Machine-learning estimates, not calculations

Within estimated r2SCAN+rVV10, NiSb(10-11) (P63/mmc) deposited on NbN(10-11) (P-6m2) is found to have a work of separation of 3.2 J/m². W(100) (Im-3m) deposited on Pt(110) (Fm-3m) was studied in estimated r2SCAN+rVV10, where its work of separation equals 6 J/m². R32 Ni3S2(10-11) on I-42d ZnSiAs2(100) was studied in estimated r2SCAN+rVV10 (remark: this method failed a lab check: work of separation), where its work of separation equals 0.8 J/m². Within estimated r2SCAN+rVV10, C2/c Nb2O5(100) on R-3m Bi2GeTe4(0001) is found to have a work of separation of 0.3 J/m². Pm-3m Ca3SnO(110) on Pnna BiNbO4(110) was studied in estimated r2SCAN+rVV10, where its work of separation equals 1.4 J/m². Ti2O(10-10) (P-3m1) deposited on CuAl2(110) (I4/mcm) was studied in estimated r2SCAN+rVV10, where its work of separation equals 3.6 J/m². Within estimated r2SCAN+rVV10, Zr5Ge3(0001) (P63/mcm) deposited on Pd(110) (Fm-3m) is found to have a work of separation of 5.2 J/m². Within estimated r2SCAN+rVV10, Cu(111)/KBr(110) (rock salt structure) (remark: this method failed a lab check: a work of adhesion's change between two substrates) is found to have a work of separation of 0.4 J/m². Rh2P(110) (Fm-3m) deposited on K2SnCl6(110) (Fm-3m) was studied in estimated r2SCAN+rVV10 (remark: this method failed a lab check: work of separation), where its work of separation equals 0.7 J/m². Within estimated r2SCAN+rVV10, P63/m Ti3Se4(10-10) on Pnma ZrGe(001) is found to have a work of separation of 1.5 J/m². Within estimated r2SCAN+rVV10, K3OI(110) (Pm-3m) deposited on MgH2(100) (P42/mnm) is found to have a work of separation of 0.3 J/m². Within estimated r2SCAN+rVV10, P63/mmc Hf2S(0001) on Cmcm ScGe(111) is found to have a work of separation of 2.9 J/m².